1. Pt3Rh4In [R-3m]: ML-r²SCAN reflectance (λ = 650 nm) 74.4 %
2. PdAuInS$_3$ [Cmcm]: ML-r²SCAN+rVV10 reflectance (λ = 650 nm) 35.6 %
3. MnAl5 [I4/mcm]: ML-r²SCAN reflectance (λ = 650 nm) 61.9 %
4. Sb$_3$Te$_2$ [R$\bar{3}$m]: ML-r²SCAN+rVV10 reflectance (λ = 650 nm) 70.5 %
5. La$_2$Ti$_3$AuSn$_4$ [P$\bar{4}$m2]: ML-r²SCAN reflectance (λ = 650 nm) 50.2 %
6. CaLaS$_2$ [P4/mmm]: ML-r²SCAN reflectance (λ = 650 nm) 22.3 %
7. Ba$_2$Cr$_2$Ga$_2$C [C2/m]: ML-r²SCAN reflectance (λ = 650 nm) 45.2 %
8. Zr3Pd5 [P4/mmm]: ML-r²SCAN reflectance (λ = 650 nm) 37.7 %
9. PdAs$_3$Si$_8$ [Pm$\bar{3}$m]: ML-r²SCAN reflectance (λ = 650 nm) 40.7 %
10. Fe$_3$Co$_3$Zn$_2$ [Immm]: ML-r²SCAN reflectance (λ = 650 nm) 57.1 %
11. Y$_2$RhIrGa [Imm2]: ML-r²SCAN reflectance (λ = 650 nm) 47.6 %
12. CaAl$_3$Ga$_6$Ni$_6$SnPt$_2$ [Pm]: ML-r²SCAN reflectance (λ = 650 nm) 57.9 %